Rough figures, taken from calculations and perturbed at random

formula & symmetry & system & functional & result \\
\hline
wurtzite GaN & P6₃mc & defect pair of substitutional oxygen on the nitrogen site and substitutional iron on the gallium site & approximate hybrid DFT (HSE06) & pair binding energy (neutral defects, positive if bound) 1.55 eV \\
cubic O₃Y₂ & Ia-3 & defect pair of substitutional hafnium on the yttrium site and substitutional germanium on the yttrium site & approximate hybrid DFT (HSE06) & pair binding energy (Ge_Y⁻¹ + Hf_Y⁺¹ -> (Ge_Y–Hf_Y)⁰, positive if bound) 1.03 eV \\